Estimates, from a fitted model

For each compound: ML-estimated thermal conductivity [W/(cm K)]; ML-estimated Debye temperature [kelvins]; ML-estimated bulk modulus K [gigapascals]; ML-estimated melting point [K]
Ca4Ga3GdO10 [Cm, No. 8]: 0.0244, 440, 116, 1909
Rb0.7Cs0.3GdSe2 [R-3m, No. 166]: 0.0142, 200, 36.5, 1662
TaAs2O8: 0.056, 360, 57, 1428
F12HKP2: 0.0138, 220, 10.8, 322
Rb2S3Sn: 0.0092, 170, 17.9, 959
Ge2KLaO6 [Pm-3m, No. 221]: 0.052, 620, 181, 1574
Bi2Cl6Cs3F3: 0.00299, 150, 17.5, 806
BF13Sn4: 0.0090, 190, 17.6, 535
Ga0.67In0.33P: 0.164, 380, 81, 1393
AsMnSe3: 0.0341, 190, 32.6, 912
As7Ca2Ti12: 0.061, 380, 117, 2063
Nd3Ga4.6Al0.4O12: 0.0440, 500, 163, 1916
Ba0.4Pb0.6HfO3: 0.0228, 390, 144, 2223
As2CeCu: 0.073, 270, 86, 1541
MnSi2S6: 0.0390, 270, 28.2, 1036
H2O2Sr: 0.081, 340, 31.8, 1016